Surrogate-model predictions

When P in place of one O atom beside a N atom occupying an O site in polar orthorhombic HfO2 is calculated with estimated HSE06, the energy released by the reaction N_O(-1) + P_O(+3) → N_O–P_O(+2) is 2.34 eV.
When a nearest-neighbor pair of Sr substituting for In and a B_In substitution in zinc-blende InP is calculated with ML-HSE06, the binding energy with pair and constituents neutral is 0.34 eV.
We ran ML-estimated HSE06 on S on the As sublattice immediately neighbouring one Sn atom in place of a host Al atom in zinc-blende AlAs and found that its binding energy for all-neutral constituents is 0.57 eV.
We ran ML-HSE06 on the Mg_Ti substitutional defect and Sc substituting for Sr on neighbouring sites in tetragonal SrTiO3 (I4/mcm) and found that its E_B (neutral) is 2.47 eV.